Estimates, from a fitted model

# ML-estimated refractive index n; ML-estimated Debye characteristic temperature [K]; ML-estimated melting point [K]; ML-estimated bandgap [electron-volts]
TiGeO4: 2.3, 675, 1600, 3.48
Pb0.33Cd0.541Sr0.0323Ba0.0968F2: 1.6, 261, 1100, 5.93
Cr3Zn2Cs2O12 (P213): 1.9, 258, 980, 2.27
Na2ZnH4Te2O10: 1.7, 396, 890, 3.74
ZrHf2Ba3O9: 2.1, 493, 3000, 4.88
CoSiSbO6: 2.0, 619, 1500, 2.55
Rb2.97K0.03SnF7: 1.4, 226, 1100, 7.13
RbBSi2O6: 1.6, 552, 1400, 7.39
InAlO3: 1.9, 605, 2200, 4.30
Sb2Cr4S9: 3.6, 311, 1300, 0.91
CaMg0.96Fe0.04SiO4: 1.6, 625, 1900, 5.38
MnH4(IO)2: 1.8, 184, 570, 4.28
strontium phosphide: 2.9, 264, 1800, 1.38
NaAl0.1B0.9H2CO5: 1.5, 463, 740, 6.63
Mg1.44Ti1.04Zn0.48O4: 2.0, 651, 1800, 4.08
InAuO3: 2.4, 321, 1400, 2.21
Ni2ZrI4Cl4: 2.2, 149, 800, 2.07
CoGe2MnO6 (C2/c): 1.9, 446, 1500, 3.01
CaNd2O4: 2.0, 401, 2300, 4.98
Al2SiO3.6F2.4H0.09: 1.6, 799, 1500, 9.11
Bi3La2KS8: 3.3, 222, 1300, 1.25
Ba3H12Ga2O12 (Ia-3d): 1.7, 347, 890, 5.05
K2W0.03S0.97O4: 1.5, 316, 1100, 6.86
europium(II) carbonate: 1.8, 361, 1300, 2.81